Rough figures, taken from calculations and perturbed at random.

The entry for Ta on Zr's site next to a vacancy of Zr in monoclinic ZrO2 (P21/c) records the approximate DFT-r2SCAN ΔE relative to the closest pair (lowest found, q = -3, d = 4.56 Å) as 0.3 eV.
Approximate DFT-r2SCAN ΔE relative to the closest pair (lowest found, q = -3, d = 4.16 Å) for a pair made of C on the O site and Y on the Hf site (CO–YHf) in orthorhombic HfO2 (Pca2_1): -0.43 eV.
For a pair made of Sn on the Zn site and a Zn vacancy (SnZn–VZn) in wurtzite ZnO, we find the approximate DFT-r2SCAN ΔE relative to the closest pair (lowest found, q = 0, d = 4.56 Å) to be about 0.93 eV.
For a pair made of C on the O site and Ca on the Zr site (CO–CaZr) in monoclinic ZrO2 (P2_1/c), the ΔE relative to the closest pair (lowest found, q = -4, d = 4.27 Å) at the approximate DFT-r2SCAN level of theory is -0.64 eV.
Evaluating the ΔE relative to the closest pair (lowest found, q = -2, d = 4.56 Å) for a pair made of N on the O site and N on the O site (NO–NO) in wurtzite ZnO (P6_3mc) with approximate DFT-r2SCAN gives 0.0 eV.
For reference, the approximate DFT-r2SCAN ΔE relative to the closest pair (lowest found, q = -1, d = 4.37 Å) for a pair made of B on the Al site and C on the N site (BAl–CN) in 2H-AlN is 0.5 eV.
Note on a pair made of Cl on the O site and Zr on the Al site (ClO–ZrAl) in α-Al2O3: ΔE relative to the closest pair (lowest found, q = +2, d = 3.56 Å) with approximate DFT-r2SCAN is about 0.0 eV.
If approximate DFT-r2SCAN is used for a pair made of F on the O site and Ta on the Sn site (FO–TaSn) in tetragonal rutile SnO2, the resulting ΔE relative to the closest pair (lowest found, q = +2, d = 3.81 Å) is 0.1 eV.
